Estimated by a model fitted to DFT

1. beta-Ga2O3 in C2/m, interstitial H next to interstitial Li: estimated hybrid DFT (HSE06) pairing energy (H_i^+1 + Li_i^+1 -> (H_i-Li_i)^+2, energy cost of separating the pair) -0.23 eV
2. wurtzite aluminum nitride, K_i-O_N: ML-predicted hybrid DFT (HSE06) (remark: shallow levels aren't counted) (+2/0) transition level above the valence band 4.15 eV
3. zincblende cadmium telluride, Be_i-P_Te: ML-estimated hybrid DFT (HSE06) pairing energy (P_Te^-1 + Be_i^+2 -> (P_Te-Be_i)^+1, energy cost of separating the pair) 1.21 eV
4. α-Al2O3 in R-3c, I on O's site next to Sn on Al's site: surrogate hybrid DFT (HSE06) pairing energy (neutral pair from neutral constituents, energy cost of separating the pair) 3.11 eV
5. 4H-silicon carbide in P63mc, complex formed by a Fe interstitial defect and a vanadium-for-Si substitution: surrogate hybrid DFT (HSE06) (remark: shallow levels aren't counted) (+1/0) donor level below the conduction band 1.6 eV
6. m-hafnium oxide, S_O-Ag_Hf: ML-estimated hybrid DFT (HSE06) (remark: shallow levels aren't counted) (+3/+1) transition level above the valence band 1.62 eV
7. hexagonal boron nitride, Na_i-Al_B: estimated hybrid DFT (HSE06) (remark: shallow levels aren't counted) (+1/-1) transition level above the valence band 3.85 eV
8. bixbyite indium oxide, V_In-Ga_O: ML-hybrid DFT (HSE06) pairing energy (neutral pair from neutral constituents, energy cost of separating the pair) 5.79 eV
9. beta-silicon nitride in P63/m, Se_N-Mg_Si: estimated hybrid DFT (HSE06) pairing energy (Mg_Si^-1 + Se_N^+1 -> (Mg_Si-Se_N)^0, energy cost of separating the pair) 1.34 eV
10. cuprite cuprous oxide, Si_i migration, q=+4: surrogate DFT (r2SCAN) migration barrier 1.12 eV
11. rutile germanium dioxide, V_O-mediated I_O diffusion, q=+3: ML-estimated DFT (r2SCAN) migration barrier 2.9 eV
12. rutile titanium dioxide, Pt_i migration, q=+4: surrogate hybrid DFT (HSE06) migration barrier 1.62 eV